Estimated by a model fitted to DFT

We ran ML-estimated HSE06 on Li substituting for Zr directly beside substitutional La on the Zr site in monoclinic ZrO2 (space group P21/c) and found that its charge-conserving binding energy for La_Zr(-1) + Li_Zr(+1) → La_Zr–Li_Zr(0) is 1.45 eV.
We ran estimated HSE06 on substitutional As on the Mo sublattice next to B at a Mo site in bulk 2H-MoS2 and found that its energy gain upon As_Mo(0) + B_Mo(-1) → As_Mo–B_Mo(-1) is 0.55 eV.
When Ti substituting Ga and migrating via a Ga vacancy with charge -1 in GaSb (zinc-blende) is calculated with ML-estimated r2SCAN, the hopping barrier for long-range diffusion is 1.79 eV.
When the nearest-neighbour configuration of W substituting for Hf and Si occupying one O site in monoclinic HfO2 (space group P21/c) is calculated with estimated HSE06 (remark: shallow levels aren't counted), the ε(+8/+6) − E_V is 1.46 eV.
We ran estimated HSE06 on the La_Si-V_Si complex in orthorhombic Si2N2O and found that its binding energy for all-neutral constituents is 3.26 eV.
We ran surrogate HSE06 on one In atom in place of a host Hf atom and the Mn_Hf substitutional defect side by side in HfSiO4 (space group I41/amd) and found that its binding energy in the neutral charge state is 1.1 eV.
We ran estimated HSE06 on Sb_Ti–V_Ti pair with charge -3 in TiO2 (space group I41/amd) (anatase) and found that its rate-limiting migration barrier is 2.66 eV.
We ran estimated r2SCAN on the Sb interstitial [+5] in fluorite CaF2 and found that its migration energy is 3.02 eV.
We ran ML-predicted HSE06 on a single Zn atom replacing Si and one Sb atom in place of a host Si atom side by side in diamond cubic Si (space group Fd-3m) and found that its reaction energy gain for Sb_Si(+1) + Zn_Si(-1) → Sb_Si–Zn_Si(0) is 0.87 eV.
When Lu migration by the interstitial mechanism in SnO2 (space group P42/mnm) (rutile, charge +3) is calculated with ML-estimated HSE06, the kinetic barrier to long-range diffusion is 1.56 eV.
We ran ML-predicted HSE06 on Ge at a site normally held by In and Cd substituting for In side by side in bixbyite In2O3 and found that its complex binding energy for total charge +1 is 0.29 eV.
We ran ML-predicted HSE06 on an O interstitial beside Na substituting for Si in β-Si3N4 (space group P63/m) and found that its binding energy (positive if they attract) (Na_Si(-2) + O_i(0) → Na_Si–O_i(-2)) is 1.41 eV.
We ran surrogate HSE06 on substitutional Ba on the Si site and Zn at a site normally held by Si side by side in α-quartz SiO2 and found that its complex binding energy, Ba_Si(-1) + Zn_Si(-1) → Ba_Si–Zn_Si(-2) is 1.19 eV.
We ran surrogate HSE06 on the first-neighbour pair formed by Ta occupying one Y site and Zn at a site normally held by Y in cubic Y2O3 and found that its fixed-charge binding energy for Ta_Y(+2) + Zn_Y(+1) → Ta_Y–Zn_Y(+3) is 0.08 eV.
When a Si atom at an interstitial site beside substitutional Ga on the C sublattice in 4H-SiC is calculated with ML-HSE06 (remark: shallow levels aren't counted), the ε(+3/+2) above the valence band maximum is 0.43 eV.
We ran surrogate HSE06 on S on interstitial sites in the +2 charge state in rutile GeO2 and found that its activation energy for migration is 1.5 eV.
When Mn on Al's site next to S on N's site in wurtzite AlN is calculated with estimated HSE06 (remark: shallow levels aren't counted), the location of ε(+2/+1) above the valence band edge is 0.62 eV.
We ran estimated r2SCAN on Co on interstitial sites [0] in AlAs (zinc-blende) and found that its long-range migration barrier is 0.44 eV.
When interstitially diffusing Mn in charge state +4 in β-Ga2O3 is calculated with estimated r2SCAN, the diffusion barrier is 1.42 eV.
When the Se_O-Li_i complex in wurtzite ZnO is calculated with surrogate HSE06, the binding energy in the neutral charge state is 0.16 eV.
When the Ga_Al-S_O pair in alpha-Al2O3 (space group R-3c) is calculated with ML-estimated HSE06, the energy released by the reaction Ga_Al(0) + S_O(0) → Ga_Al–S_O(0) is 0.31 eV.
When Ge-site Ga with an adjacent Ge vacancy carrying total charge 0 in Ge (diamond-cubic) is calculated with surrogate r2SCAN, the migration barrier is 0.92 eV.
When a Mg atom occupying a Hf site next to an O_i interstitial in Hf0.5Zr0.5O2 in hafnia's polar orthorhombic form, with Hf and Zr in alternate (001) planes is calculated with ML-HSE06, the pair binding energy for a Fermi level at the host's own trapped hole's level is 0.55 eV.
When Si(i), q = +2 in BAs (space group F-43m) (zinc-blende) is calculated with surrogate r2SCAN, the migration energy is 1.59 eV.